Estimated by a model fitted to DFT

a film of NiF$_{2}$(110) on HfSiO$_{4}$(101) was studied in surrogate r²SCAN+rVV10, where its work of separation (WoS) equals 0.9 J m⁻².

Within surrogate r²SCAN+rVV10, a film of HfSi$_{2}$(010) on SrO(100) (remark: this method failed a lab check: work of separation) is found to have a work of separation (WoS) of 2.4 J m⁻².

a film of SrHg(110) on Mo$_{3}$Al$_{2}$C(110) was studied in surrogate r²SCAN+rVV10, where its work of separation (WoS) equals 2.1 J m⁻².

a film of Mo$_{2}$C(111) on CaSO$_{4}$(010) was studied in surrogate r²SCAN+rVV10 (remark: this method failed a lab check: work of separation), where its work of separation (WoS) equals 0.7 J m⁻².

a film of SmRh(110) on NdGa$_{2}$(0001) was studied in surrogate r²SCAN+rVV10, where its work of separation (WoS) equals 2.6 J m⁻².

Within surrogate r²SCAN+rVV10, a film of TaTe$_{4}$(100) on SrTiO$_{3}$(110) (remark: this method failed a lab check: work of separation) is found to have a work of separation (WoS) of 0.3 J m⁻².

Within surrogate r²SCAN+rVV10, a film of Tl(10$\bar{1}$0) on BaSiO$_{3}$(001) (remark: this method failed a lab check: work of separation) is found to have a work of separation (WoS) of 0.5 J m⁻².

Within surrogate r²SCAN+rVV10, a film of HfC(100) on La$_{2}$SiO$_{5}$(100) (remark: this method failed a lab check: work of separation) is found to have a work of separation (WoS) of 1.4 J m⁻².

a film of NbTe$_{2}$(20$\bar{1}$) on MgBr$_{2}$(0001) was studied in surrogate r²SCAN+rVV10 (remark: this method failed a lab check: work of separation), where its work of separation (WoS) equals 0.2 J m⁻².

Within surrogate r²SCAN+rVV10, Fm-3m Co(100) on P63mc MoN(10-10) is found to have a work of separation (WoS) of 4 J m⁻².

a film of Gd$_{2}$Sn$_{2}$O$_{7}$(110) on SrF$_{2}$(110) was studied in surrogate r²SCAN+rVV10, where its work of separation (WoS) equals 0.8 J m⁻².

P4/nmm PbClF(001) on P4mm BaTiO3(110) was studied in surrogate r²SCAN+rVV10, where its work of separation (WoS) equals 0.6 J m⁻².

a film of TiO$_{2}$(101) [I4$_{1}$/amd] on CaPdF$_{6}$(01$\bar{1}$2) was studied in surrogate r²SCAN+rVV10, where its work of separation (WoS) equals 0.6 J m⁻².

Within surrogate r²SCAN+rVV10, Fm-3m YB12(110) on F-43m BeSe(110) (remark: this method failed a lab check: work of separation) is found to have a work of separation (WoS) of 1.7 J m⁻².

a film of CaCN$_{2}$(01$\bar{1}$2) on CdF$_{2}$(110) was studied in surrogate r²SCAN+rVV10, where its work of separation (WoS) equals 1.5 J m⁻².

Within surrogate r²SCAN+rVV10, a film of YMg(100) on LuRh$_{2}$(110) is found to have a work of separation (WoS) of 3.9 J m⁻².